Predictions of a model fitted to DFT for real and hypothetical materials.

Compound & Theory & Remark & Estimated optical band gap (Tauc) [eV] \\
\hline
melt-quenched amorphous Hf$_{0.85}$Y$_{0.15}$O$_{0.845}$N$_{0.72}$ & ML-r²SCAN with HSE06's shift & a learned potential made the glass; this method failed a lab check & 3.29 \\